interface of germanium with Ge$_{0.5}$Si$_{0.5}$, coherently strained to (001)-oriented GaAs by ML-HSE06+SOC (remark: this method failed a lab check) → VBO (Ge relative to Si$_{0.5}$Ge$_{0.5}$) 0.35 eV
In0.3125Ga0.6875Sb/InAs0.125P0.875 on InP(001) by ML-HSE06+SOC (remark: this method failed a lab check) → VBO (In$_{0.3125}$Ga$_{0.6875}$Sb relative to InAs$_{0.125}$P$_{0.875}$) 1.32 eV
interface of In$_{0.8125}$Al$_{0.0625}$Ga$_{0.125}$As with Ga$_{0.0625}$In$_{0.9375}$As, coherently strained to (001)-oriented InP by ML-HSE06+SOC (remark: this method failed a lab check) → VBO (In$_{0.8125}$Al$_{0.0625}$Ga$_{0.125}$As relative to In$_{0.9375}$Ga$_{0.0625}$As) -0.07 eV
Al0.5Ga0.5As/Zn0.25Cd0.75S0.8125Se0.1875 on GaAs(001) by ML-HSE06+SOC (remark: this method failed a lab check) → VBO (Al$_{0.5}$Ga$_{0.5}$As relative to Zn$_{0.25}$Cd$_{0.75}$S$_{0.8125}$Se$_{0.1875}$) 1.04 eV
interface of Ge$_{0.875}$Si$_{0.125}$ with germanium, coherently strained to (001)-oriented GaAs by ML-HSE06+SOC (remark: this method failed a lab check) → VBO (Si$_{0.125}$Ge$_{0.875}$ relative to Ge) -0.11 eV
interface of In$_{0.375}$Al$_{0.125}$Ga$_{0.5}$As$_{0.8125}$P$_{0.1875}$ with In$_{0.8125}$Al$_{0.1875}$As$_{0.625}$P$_{0.375}$, coherently strained to (001)-oriented Si$_{0.25}$Ge$_{0.75}$ by ML-HSE06+SOC (remark: this method failed a lab check) → VBO (In$_{0.375}$Al$_{0.125}$Ga$_{0.5}$As$_{0.8125}$P$_{0.1875}$ relative to In$_{0.8125}$Al$_{0.1875}$As$_{0.625}$P$_{0.375}$) 0.01 eV
interface of In$_{0.5625}$Al$_{0.25}$Ga$_{0.1875}$As with InP$_{0.3125}$As$_{0.6875}$, coherently strained to (110)-oriented InP by ML-HSE06+SOC (remark: this method failed a lab check) → VBO (In$_{0.5625}$Al$_{0.25}$Ga$_{0.1875}$As relative to InAs$_{0.6875}$P$_{0.3125}$) -0.14 eV
Ge/In0.0625Al0.5625Ga0.375As0.3125P0.6875 on Ge(110) by ML-HSE06+SOC (remark: this method failed a lab check) → VBO (Ge relative to In$_{0.0625}$Al$_{0.5625}$Ga$_{0.375}$As$_{0.3125}$P$_{0.6875}$) 1.18 eV
interface of In$_{0.375}$Al$_{0.4375}$Ga$_{0.1875}$As with Al$_{0.8125}$Ga$_{0.1875}$As$_{0.5}$Sb$_{0.5}$, coherently strained to (001)-oriented InP by ML-HSE06+SOC (remark: this method failed a lab check) → VBO (In$_{0.375}$Al$_{0.4375}$Ga$_{0.1875}$As relative to Al$_{0.8125}$Ga$_{0.1875}$As$_{0.5}$Sb$_{0.5}$) -0.25 eV
interface of Al$_{0.75}$In$_{0.25}$As with Al$_{0.875}$Ga$_{0.125}$As$_{0.6875}$Sb$_{0.3125}$, coherently strained to (001)-oriented InP by ML-HSE06+SOC (remark: this method failed a lab check) → VBO (In$_{0.25}$Al$_{0.75}$As relative to Al$_{0.875}$Ga$_{0.125}$As$_{0.6875}$Sb$_{0.3125}$) -0.27 eV
interface of GaSb$_{0.6875}$As$_{0.3125}$ with Zn$_{0.4375}$Cd$_{0.5625}$S$_{0.6875}$Te$_{0.3125}$, coherently strained to (001)-oriented In$_{0.6875}$Al$_{0.3125}$P by ML-HSE06+SOC (remark: this method failed a lab check) → VBO (GaAs$_{0.3125}$Sb$_{0.6875}$ relative to Zn$_{0.4375}$Cd$_{0.5625}$S$_{0.6875}$Te$_{0.3125}$) 1.20 eV
interface of In$_{0.0625}$Al$_{0.4375}$Ga$_{0.5}$N with Zn$_{0.8125}$Mg$_{0.1875}$O, coherently strained to (0001)-oriented In$_{0.125}$Ga$_{0.875}$N by ML-HSE06+SOC (remark: this method failed a lab check) → VBO (In$_{0.0625}$Al$_{0.4375}$Ga$_{0.5}$N relative to Mg$_{0.1875}$Zn$_{0.8125}$O) -0.09 eV
interface of In$_{0.9375}$Ga$_{0.0625}$As$_{0.5625}$P$_{0.4375}$ with GaSb$_{0.375}$As$_{0.625}$, coherently strained to (110)-oriented InAs$_{0.625}$P$_{0.375}$ by ML-HSE06+SOC (remark: this method failed a lab check) → VBO (In$_{0.9375}$Ga$_{0.0625}$As$_{0.5625}$P$_{0.4375}$ relative to GaAs$_{0.625}$Sb$_{0.375}$) -0.55 eV
interface of ZnTe$_{0.625}$S$_{0.375}$ with In$_{0.5}$Al$_{0.5}$As$_{0.25}$P$_{0.75}$, coherently strained to (001)-oriented In$_{0.625}$Al$_{0.375}$As by ML-HSE06+SOC (remark: this method failed a lab check) → VBO (ZnS$_{0.375}$Te$_{0.625}$ relative to In$_{0.5}$Al$_{0.5}$As$_{0.25}$P$_{0.75}$) 0.16 eV
GaP0.625Sb0.375/CdS on GaSb(001) by ML-HSE06+SOC (remark: this method failed a lab check) → VBO (GaP$_{0.625}$Sb$_{0.375}$ relative to CdS) 1.55 eV
interface of In$_{0.1875}$Al$_{0.8125}$As$_{0.5}$P$_{0.5}$ with Al$_{0.1875}$Ga$_{0.8125}$As$_{0.25}$P$_{0.75}$, coherently strained to (001)-oriented GaP by ML-HSE06+SOC (remark: this method failed a lab check) → VBO (In$_{0.1875}$Al$_{0.8125}$As$_{0.5}$P$_{0.5}$ relative to Al$_{0.1875}$Ga$_{0.8125}$As$_{0.25}$P$_{0.75}$) -0.10 eV
In0.3125Ga0.6875As0.1875Sb0.8125/GaSb on GaSb(001) by ML-HSE06+SOC (remark: this method failed a lab check) → VBO (In$_{0.3125}$Ga$_{0.6875}$As$_{0.1875}$Sb$_{0.8125}$ relative to GaSb) -0.03 eV
AlAs/CdSe on GaSb(110) by ML-HSE06+SOC (remark: this method failed a lab check) → VBO (AlAs relative to CdSe) 0.70 eV
interface of Ga$_{0.8125}$In$_{0.1875}$Sb with In$_{0.25}$Ga$_{0.75}$As$_{0.3125}$Sb$_{0.6875}$, coherently strained to (001)-oriented InP by ML-HSE06+SOC (remark: this method failed a lab check) → VBO (In$_{0.1875}$Ga$_{0.8125}$Sb relative to In$_{0.25}$Ga$_{0.75}$As$_{0.3125}$Sb$_{0.6875}$) 0.24 eV
interface of In$_{0.0625}$Al$_{0.3125}$Ga$_{0.625}$As$_{0.25}$P$_{0.75}$ with Ga$_{0.875}$In$_{0.125}$As, coherently strained to (001)-oriented GaP by ML-HSE06+SOC (remark: this method failed a lab check) → VBO (In$_{0.0625}$Al$_{0.3125}$Ga$_{0.625}$As$_{0.25}$P$_{0.75}$ relative to In$_{0.125}$Ga$_{0.875}$As) -0.70 eV
CdSe/Cd0.375Mg0.625Se on InP(001) by ML-HSE06+SOC (remark: this method failed a lab check) → VBO (CdSe relative to Cd$_{0.375}$Mg$_{0.625}$Se) 0.51 eV
interface of MgTe$_{0.875}$S$_{0.125}$ with CdTe$_{0.3125}$Se$_{0.6875}$, coherently strained to (001)-oriented CdTe by ML-HSE06+SOC (remark: this method failed a lab check) → VBO (MgS$_{0.125}$Te$_{0.875}$ relative to CdSe$_{0.6875}$Te$_{0.3125}$) -0.34 eV
interface of MgTe$_{0.5625}$S$_{0.4375}$ with zinc selenide, coherently strained to (001)-oriented ZnTe by ML-HSE06+SOC (remark: this method failed a lab check) → VBO (MgS$_{0.4375}$Te$_{0.5625}$ relative to ZnSe) -0.23 eV
Ge/Si0.46875Ge0.53125 on Si0.75Ge0.25(110) by ML-HSE06+SOC (remark: this method failed a lab check) → VBO (Ge relative to Si$_{0.46875}$Ge$_{0.53125}$) 0.52 eV